A fitted model's guesses for real and hypothetical materials

The (001) surface of Sn2Ir5Zn5 (space group Pmmm) was studied in ML-r2SCAN, where its energy of hydrogen adsorption with the regularized-restored SCAN (r²SCAN) functional equals -0.74 eV.